YInSe₃ [R3m] was studied in ML-r²SCAN, where its electronic contribution to the dielectric constant from r2SCAN equals 6.91.